# ML estimates for real and hypothetical materials (not simulated directly)

Within ML-HSE06 + SOC, the Al0.875Ga0.125P0.8125Sb0.1875/GaAs heterojunction grown on GaAs(001) (remark: this method failed a lab check) is found to have a valence-band edge of Al0.875Ga0.125P0.8125Sb0.1875 above that of GaAs of -0.42 eV.

the InAs1−xPx (x = 0.9375)/InxAl1−xP (x = 0.1875) heterojunction grown on Si0.25Ge0.75(001) was studied in ML-HSE06 + SOC (remark: this method failed a lab check), where its conduction-band edge of In0.1875Al0.8125P above that of InAs0.0625P0.9375 equals 0.07 eV.